Surrogate-model predictions

We ran surrogate HSE06 on interstitial Li in the first coordination shell of the Ge_Si substitutional defect in α-quartz SiO2 (remark: shallow levels aren't counted) and found that its location of ε(+1/-1) above the valence band edge is 5.45 eV.
When Mo substituting for Ga as a nearest neighbour of the Cu interstitial in monoclinic Ga2O3 is calculated with ML-predicted HSE06 (remark: shallow levels aren't counted), the transition level above valence band (+4/+3) is 1.34 eV.
When interstitial Cu and Ta at a site normally held by Hf side by side in ferroelectric orthorhombic HfO2 is calculated with ML-estimated HSE06 (remark: shallow levels aren't counted), the transition level above valence band (0/-1) is 4.9 eV.
We ran ML-estimated HSE06 on the Cu_Zr-Si_Zr complex in monoclinic ZrO2 (remark: shallow levels aren't counted) and found that its ε(0/-1) − E_V is 1.02 eV.
We ran ML-predicted HSE06 on a nearest-neighbor pair of interstitial Cu and Ga at an In site in cubic In2O3 (remark: shallow levels aren't counted) and found that its +3/+2 thermodynamic level (from VBM) is 0.39 eV.